Neural-network predictions (not first-principles results).

Crystal; Symmetry; Theory; m_h* [mₑ]
Bi6AlNb3O18; P1; ML-r²SCAN+U; 4.9
BeCdSi2P4; I-42m; ML-r²SCAN; 0.43
Cu3Pd(P2O7)2; P1; ML-r²SCAN+rVV10; 9.7
ThNi4Mo3F24; C2/m; ML-r²SCAN; 24.1